Ag12Ir3Pd5Sr in P42/mmc, tetragonal; ML-r²SCAN; interband ε2 averaged over 800–2500 nm: 43.0